Approximate values from a learned model for materials that may not exist

When CdIn4Te7 in I-42d is calculated with ML-r2SCAN+rVV10, the mean electron effective mass is 0.150 m_e. When SiMnAgO6 in P4_2nm is calculated with ML-r2SCAN+U, the mean electron effective mass is 1.42 m_e. We ran ML-r2SCAN+U on LiV2Cr3SeF12 in Fd-3m and found that its mean electron effective mass is 3.1 m_e. We ran ML-r²SCAN on ZnBeTe2 in Pna2_1 and found that its mean electron effective mass is 0.48 m_e. When C16H12TiO12 in P-1 is calculated with ML-r2SCAN+rVV10, the mean electron effective mass is 8.1 m_e. When C15H16O2 in P2_1 (carriers: electrons) is calculated with ML-HSE06 with spin-orbit coupling where it matters, over all directions, the mean electron effective mass is 6.0 m_e. We ran ML-r²SCAN on Mg2BiTaO6 in R-3 and found that its mean electron effective mass is 0.93 m_e. When K2PuS3 in P2_1/m is calculated with ML-r2SCAN+rVV10, the mean electron effective mass is 10.9 m_e. When Cd2AsCl in Pmc21 is calculated with ML-r2SCAN+rVV10, the mean electron effective mass is 0.151 m_e. We ran ML-r²SCAN on Sr2Ca4Zr3Ti3O18 in Cmm2 and found that its mean electron effective mass is 0.82 m_e. We ran ML-r²SCAN on Cu2MgUO6 in R3 and found that its mean electron effective mass is 11.1 m_e. When CdIrO4 in P2_1/c is calculated with ML-HSE, the mean electron effective mass is 1.06 m_e. When silver tantalate in Cmcm is calculated with ML-HSE06 with spin-orbit coupling where it matters, over all directions, the mean electron effective mass is 0.46 m_e. We ran ML-r2SCAN+rVV10 on K3AlBi2 in Ibam and found that its mean electron effective mass is 0.123 m_e. When BiVF6 in R-3 is calculated with ML-r2SCAN+U, the mean electron effective mass is 17.9 m_e. We ran ML-r²SCAN on Na3UNi2S6 in C2/m and found that its mean electron effective mass is 3.6 m_e. We ran ML-r2SCAN+U on Mn4V2O9 in P-3c1 and found that its mean electron effective mass is 4.4 m_e. We ran ML-HSE06 + SOC on Ba2GdCu5S6 in C2/m and found that its mean electron effective mass is 0.69 m_e. When Sr2ScPO6 in Fm-3m is calculated with ML-r²SCAN, the mean electron effective mass is 0.94 m_e. When K2Rb5UMn2Br8Cl6 in P-3m1 is calculated with ML-r2SCAN+U+rVV10, the mean electron effective mass is 3.0 m_e. We ran ML-r²SCAN on SrSeF6 in R-3m and found that its mean electron effective mass is 1.76 m_e. We ran ML-r2SCAN+U on Y4Lu2Fe3Cu3O15 in R3m and found that its mean electron effective mass is 11.3 m_e. We ran ML-r2SCAN, over all directions on Be4Al2O7 in Pm and found that its mean electron effective mass is 0.53 m_e. We ran ML-r²SCAN on Na6Zn2(CO3)4(SO4) in P-1 and found that its mean electron effective mass is 0.67 m_e.